Formula & Space group & Method & Static k value \\
\hline
C₁₀H₉N₃ & No. 2 & ML-r2SCAN+rVV10 and HSE06 & 3.83 \\
H₂SeS₂ & No. 166 & ML-r2SCAN and r2SCAN+rVV10 & 19.6 \\
Ce2BeV2B2O12 & P1 & ML-r2SCANh & 15.2 \\
Na2HgSiTe2S2 & P21/m & ML-r²SCAN & 15.3 \\
BeIn4Br4Cl2 & P21/m & ML-r2SCAN and r2SCAN+rVV10 & 29.5 \\
Sr₂LiLa₅PbO₈F₈ & No. 2 & ML-r²SCAN & 17.1 \\
TiHC₅O₄ & No. 164 & ML-r2SCAN+U and HSE06 & 6.9 \\
SrCuReF₉ & No. 114 & ML-r2SCAN+rVV10 & 7.1 \\